Estimates for ideal, clean interfaces

## Fe(100) (Im-3m)/CrN(100) (Fm-3m) junction
ML-estimated r²SCAN+rVV10 results
remark: this method failed a lab check: work of separation
work of separation W_sep: 3.63 J/m^2

## RuS2(100) (Pa-3)/SrTiN2(001) (P4/nmm) junction
ML-estimated r²SCAN+rVV10 results
work of separation W_sep: 0.92 J/m^2